Machine-learned estimates follow: all values approximate what the named method would give, and none is a calculation or measurement. Some random noise has been added.

According to ML-HSE, the pairing energy for neutral defects (positive = bound) for the complex formed by interstitial Mn and a Ba-on-Ge substitution (Mn_i–Ba_Ge) in zinc-blende Si0.5Ge0.5 (ordered mixed crystal) equals 2.4 eV.
The ML-r2SCAN+rVV10 relaxed adhesion energy (work per area to split the interface, minimized over which surface keeps the impurity) for the Ba(110)/LaB6(111) interface with 1.62 ML of H (remark: this method has passed no lab check, and failed one on pairs that react) is about 1.2 J/m2.
For the binding energy (isolated defects minus complex) for neutral pair from neutral constituents for Ge on Zn's site next to interstitial Al in wurtzite ZnO (P63mc), the ML-HSE value is -0.30 eV.
For the trap binding energy (last interstitial only, all species neutral, positive if trapped) for an interstitial Zn atom attached to a vacancy decorated with four C on adjacent substitutional sites in diamond cubic silicon (Fd-3m), the ML-HSE value is 4.1 eV.
The binding energy (positive if they attract) (between neutral defects) for an Au_Ge-In_Ge pair in zinc-blende Si0.5Ge0.5 (F-43m, an ordered alloy), according to ML-HSE, is 0.47 eV.
